# Neural-network predictions (not simulated directly)

According to ML-r2SCAN+rVV10, the (001) surface plane of potassium thallium bismuth fluoride K2TlBi2F10 (P21) has an E_surf of 0.37 J m⁻².
At the ML-r²SCAN level, the (101) surface plane of titanium molybdenum silicide TiMo2Si (P42/mmc) shows an E_surf of 2.61 J m⁻².
According to ML-r2SCAN+rVV10, the (310) surface plane of Rh2Al5 intermetallic (C2/m) has an E_surf of 1.65 J m⁻².
According to ML-r2SCAN+rVV10, F3OI(10-14) surface (R3m) has an E_surf of 0.24 J m⁻².